## YPoBr in Pc
ML-r²SCAN results
maximum longitudinal piezoelectric voltage coefficient: 88 mV m/N

## WSF3 in P2_12_12_1
ML-r2SCAN+U and HSE06 results
maximum longitudinal piezoelectric voltage coefficient: 34 mV m/N

## AgBO2 in I-42d
ML-r²SCAN results
maximum longitudinal piezoelectric voltage coefficient: 5 mV m/N

## Ra2Si31SnPb in P21
ML-r²SCAN results
maximum longitudinal piezoelectric voltage coefficient: 11 mV m/N

## Ca3Fe3(BO3)5 in P6_3mc
ML-r²SCAN results
maximum longitudinal piezoelectric voltage coefficient: 18 mV m/N

## ZnMg7Te8 in F-43m
ML-r2SCAN+rVV10 and r2SCAN results
maximum longitudinal piezoelectric voltage coefficient: 47 mV m/N

## Al4Cd3Ga2Te6Se6 in I222
ML-r2SCAN+rVV10 and r2SCAN results
maximum longitudinal piezoelectric voltage coefficient: 31 mV m/N

## K2NiP4O12 in I-4
ML-r²SCAN results
maximum longitudinal piezoelectric voltage coefficient: 58 mV m/N

## Mg3Zn3Cl4F8 in Pnc2
ML-r2SCAN+U and HSE06 results
maximum longitudinal piezoelectric voltage coefficient: 32 mV m/N

## Dy2V4O13 in C222_1
ML-r²SCAN results
maximum longitudinal piezoelectric voltage coefficient: 3 mV m/N

## HgGa4P4S in R3m
ML-r²SCAN results
maximum longitudinal piezoelectric voltage coefficient: 17 mV m/N

## Ba2OTe in Pmn21
ML-r2SCAN+rVV10 and r2SCAN results
maximum longitudinal piezoelectric voltage coefficient: 143 mV m/N

## WNF3 in P212121
ML-r2SCAN+U and HSE06 results
maximum longitudinal piezoelectric voltage coefficient: 78 mV m/N

## LaAlN2 in Pmc2_1
ML-r²SCAN results
maximum longitudinal piezoelectric voltage coefficient: 74 mV m/N

## KRhSiS4 in P2_12_12_1
ML-r2SCAN+rVV10 and r2SCAN results
maximum longitudinal piezoelectric voltage coefficient: 17 mV m/N

## Sb2As2WSe2S2 in P1
ML-r2SCAN+rVV10 and r2SCAN results
maximum longitudinal piezoelectric voltage coefficient: 41 mV m/N

## Ag2MgSiSe2S2 in Cm
ML-r²SCAN results
maximum longitudinal piezoelectric voltage coefficient: 98 mV m/N

## Mg2AsN3 in Cmc2_1
ML-r²SCAN results
maximum longitudinal piezoelectric voltage coefficient: 121 mV m/N

## BiAlTe3 in Cc
ML-r2SCAN+rVV10 and r2SCAN results
maximum longitudinal piezoelectric voltage coefficient: 155 mV m/N

## SeHf(SO4)3 in R3c
ML-r2SCAN+U and HSE06 results
maximum longitudinal piezoelectric voltage coefficient: 97 mV m/N

## Fr9Na6Br5O15 in I4cm
ML-r²SCAN results
maximum longitudinal piezoelectric voltage coefficient: 42 mV m/N

## PtOF3 in P212121
ML-r2SCAN+U and HSE06 results
maximum longitudinal piezoelectric voltage coefficient: 21 mV m/N

## Al5As3S3 in Pmm2
ML-r²SCAN results
maximum longitudinal piezoelectric voltage coefficient: 42 mV m/N

## Ba5Ga4Te4Se7 in Imm2
ML-r2SCAN+rVV10 and r2SCAN results
maximum longitudinal piezoelectric voltage coefficient: 46 mV m/N